ML-r2SCAN meta-GGA predicts that RhSbO4 [P21/c] has a predicted bandgap energy of 0.80 eV.
ML-r2SCAN with HSE06 band edges predicts that a Ni_V center in V2Te2O9 [P21/c] (growth conditions most conducive to defect formation) (remark: further charges may be stable) has a ΔH_f (E_F = E_VBM + E_g/2) of 2.89 eV.
ML-HSE06+SOC predicts that In0.3125Ga0.6875N/Cd0.1875Zn0.8125O on Mg0.375Zn0.625O(0001) (remark: this method failed a lab check) has a conduction band step from In0.3125Ga0.6875N to Cd0.1875Zn0.8125O of 0.02 eV.
ML-r2SCAN+rVV10 gives the V(110)/1L-BiOI contact an energy per unit area to separate the interface into unrelaxed slabs of 1.01 J m-2.
ML-r2SCAN+rVV10 gives HfAlScOxNy glass (Hf:Al:Sc = 46:44:10, O:N = 68:32) (remark: a learned potential made the glass) a modulus of elasticity in tension of 162 GPa.
ML-r2SCAN meta-GGA predicts that K2Zn2InGaPbS7 [P21/m] (remark: without LO-TO splitting) has a maximum zone-center phonon frequency (no LO-TO splitting) of 373 1/cm.
ML-r2SCAN meta-GGA gives Zr0.73Ta0.2B0.07 glass (remark: a learned potential made the glass) a mass density ρ_m of 8.13 g/cm³.
ML-r2SCAN meta-GGA predicts that Sr3La9In2Si3Pt [Immm] has a modulus of elasticity in shear of 20.9 GPa.